Machine-learning estimates, not calculations

{"compound": "film of ZrSi₂ (001) (Cmcm) on ZrO₂ (111̄) (P2₁/c)", "method": "ML-predicted r2SCAN+rVV10", "remark": "this method failed a lab check: work of separation", "work of separation [J/m2]": 1.26}
{"compound": "film of AlB₂ (101̄2) (P6/mmm) on Pt₂Ge (101̄1) (P6̄2m)", "method": "ML-predicted r2SCAN+rVV10", "work of separation [J/m2]": 3.86}
{"compound": "film of CuInSe₂ (110) (I4̄2d) on PtP₂ (110) (Pa3̄)", "method": "ML-predicted r2SCAN+rVV10", "work of separation [J/m2]": 1.52}
{"compound": "film of PdCoO₂ (011̄2) (R3̄m) on RbN₃ (100) (I4/mcm)", "method": "ML-predicted r2SCAN+rVV10", "remark": "this method failed a lab check: work of separation", "work of separation [J/m2]": 0.8}
{"compound": "P21212 Pd7Se4(110) on R-3m AgScO2(0001)", "method": "ML-predicted r2SCAN+rVV10", "remark": "this method failed a lab check: work of separation", "work of separation [J/m2]": 1.84}
{"compound": "film of Zr₃Al₃C₅ (0001) (P6₃/mmc) on FeRh (111) (Pm3̄m)", "method": "ML-predicted r2SCAN+rVV10", "work of separation [J/m2]": 3.29}
{"compound": "film of Nb₄AlC₃ (0001) (P6₃/mmc) on Pt (111) (Fm3̄m)", "method": "ML-predicted r2SCAN+rVV10", "work of separation [J/m2]": 5.75}
{"compound": "P42/mnm RuO2(110) on P-4m2 HgCdTe2(100) [zincblende (110)]", "method": "ML-predicted r2SCAN+rVV10", "remark": "this method failed a lab check: work of separation", "work of separation [J/m2]": 0.99}
{"compound": "Pmc21 AlGaN2(100) [wurtzite (11-20)] on C2/c Nb2O5(100)", "method": "ML-predicted r2SCAN+rVV10", "work of separation [J/m2]": 2.6}
{"compound": "film of GaSb (111)B (F4̄3m) on Ca₂AsI (0001) (R3̄m)", "method": "ML-predicted r2SCAN+rVV10", "work of separation [J/m2]": 0.27}
{"compound": "film of VIr₃ (100) (Pm3̄m) on TaAs (001) (I4₁md)", "method": "ML-predicted r2SCAN+rVV10", "work of separation [J/m2]": 5.84}
{"compound": "film of ErMg (100) (Pm3̄m) on InAs (100) (F4̄3m)", "method": "ML-predicted r2SCAN+rVV10", "remark": "this method failed a lab check: work of separation", "work of separation [J/m2]": 2.81}